Estimates, from a fitted model

OK so Ba<sub>2</sub>P<sub>2</sub>H<sub>10</sub>CCl<sub>2</sub>O<sub>11</sub> has an ML-estimated atomic volume of 12.41 Å³. OK so HfP [I4<sub>1</sub>md] has an ML-estimated highest zone-centre phonon frequency of 46.2 meV. OK so VZn has an ML-estimated enthalpy of formation ΔH_f of -0.07 eV per atom. OK so InCd<sub>2</sub>CuS<sub>4</sub> has an ML-estimated linear expansion coefficient of 8 10⁻⁶/K. OK so TmPS<sub>4</sub> has an ML-estimated C44 of 29 gigapascals. OK so CuSb<sub>3</sub> has an ML-estimated enthalpy of formation ΔH_f of 0.00 eV per atom. OK so NaSb<sub>3</sub>Te<sub>2</sub>O<sub>12</sub> has an ML-estimated fundamental gap of 3.70 electron volts. OK so AgCo<sub>2</sub>Mg<sub>3</sub> has an ML-estimated modulus of compression of 74 GPa. OK so Ag<sub>3</sub>LiSe<sub>2</sub> has an ML-estimated fundamental gap of 0.97 electron volts. OK so NiInLa<sub>3</sub>Se<sub>7</sub> has an ML-estimated fundamental gap of 2.20 electron volts. OK so Co<sub>3</sub>Gd<sub>2</sub>Si<sub>5</sub> has an ML-estimated θ_D of 485 kelvins. OK so Ga<sub>4</sub>C<sub>3</sub> has an ML-estimated thermal conductivity of 35.4 W m⁻¹ K⁻¹.